Estimates, from a fitted model

# ML-estimated shear modulus G [GPa]; ML-estimated thermal conductivity [W/(m K)]; ML-estimated bulk modulus B [GPa]; ML-estimated volume per atom [Å³]; ML-estimated formation enthalpy [eV atom⁻¹]
erbium zirconium oxide Er<sub>2</sub>Zr<sub>2</sub>O<sub>7</sub> 93 1.89 171 12.96 -3.8
magnesium antimonide MgSb 23.4 2.90 42.1 27.2 -0.37
MnV<sub>2</sub>S<sub>0.2</sub>O<sub>5.8</sub> 37.1 3.11 90 12.18 -2.4
H16 Ho2 Mn1 O16 16.1 1.81 36.5 9.16 -1.4
K3Ba3Tl2P2F21 13.8 0.70 32.9 16.57 -3.3
In2 Pd3 S4 Se3 Tl2 15.9 1.08 35.5 23.1 -0.50
Si<sub>0.96</sub>B<sub>0.04</sub>O<sub>1.984</sub>H<sub>0.019</sub> 48.9 5.2 64 12.90 -3.1
Ta2Cr3SbO12 112 5.3 190 10.78 -2.5
Be3S 86 36.7 101 10.70 -0.41
Al<sub>2</sub>Ca<sub>0.06</sub>Lu<sub>2</sub>O<sub>7</sub>Sr<sub>0.94</sub> 111 2.98 191 11.01 -3.6
Mn<sub>3</sub>Si<sub>0.2</sub>Ge<sub>0.8</sub>C<sub>2</sub> 97 7.5 170 10.48 -0.13
silver zinc gallium sulfide AgZnGaS<sub>3</sub> 26.1 1.19 70 20.9 -0.77
zirconium titanium boride Zr<sub>0.33</sub>Ti<sub>0.67</sub>B<sub>2</sub> 250 97 241 9.11 -1.1
Co2SiMo5 113 12.1 261 13.78 -0.18
MoTaIn 85 16.1 173 17.91 -0.08
neodymium manganese silicide NdMn<sub>5</sub>Si 57 3.81 84 15.72 -0.29
tantalum indium carbide Ta<sub>3</sub>InC<sub>2</sub> [P6<sub>3</sub>/mmc] 125 16.3 226 13.92 -0.57
Eu-Ni compound EuNi<sub>2</sub> 38.5 13.3 99 16.00 -0.29
LiYbGaF7 34.2 2.43 61 12.29 -3.5
Co-Ti-Sn compound Co<sub>2</sub>Ti<sub>1.86</sub>Sn<sub>0.14</sub> [Fm-3m] 66 24.3 166 13.49 -0.45
potassium nickel oxide K<sub>2</sub>Ni<sub>6</sub>O<sub>7</sub> 36.9 6.7 76 12.91 -1.3
aluminum hydride AlH<sub>2</sub> 15.8 13.2 22.4 11.37 0.00
LiTa 33.3 28.6 74 17.43 0.12
Ga3 K3 O23 Sn1 V6 28.6 2.07 52 14.90 -2.3